ScIn2 intermetallic in Imma, orthorhombic by ML-r²SCAN → C44 34.6 GPa
Na8La3Ni9Ag4 intermetallic in P3m1, trigonal by ML-r²SCAN → C44 12.9 GPa